These calculated values have been blurred a little, so none is exact.

In approximate r²SCAN+rVV10 with HSE06 band edges, the conduction band step from MoSe2 to CaPtF6 associated with R-3 CaPtF6(01-12) on P63/mmc MoSe2(0001) is -0.20 eV.
The approximate r²SCAN+rVV10 with HSE06 band edges conduction band step from Sb2Se3 to Bi2Te3 for R-3m Bi2Te3(0001) on Pnma Sb2Se3(101) is about -0.34 eV.
With approximate r²SCAN+rVV10 with HSE06 band edges, the conduction band step from CdCN2 to Si for the Fd-3m Si(100)/R-3m CdCN2(01-12) heterojunction is about -0.94 eV.
With the approximate r²SCAN+rVV10 with HSE06 band edges functional, the conduction band step from YFeO3 to SrCu2O2 for I41/amd SrCu2O2(100) on Pnma YFeO3(110) works out to 1.8 eV.
This section concerns the Pnma SrCaSi(100)/Fm-3m ScN(100) heterojunction, whose conduction band step from ScN to SrCaSi in approximate r²SCAN+rVV10 with HSE06 band edges is 1.02 eV.
Note that the approximate r²SCAN+rVV10 with HSE06 band edges conduction band step from GeAsSe to Ca4As2O for the I4/mmm Ca4As2O(001)/Pnna GeAsSe(001) heterojunction is about 0.97 eV.
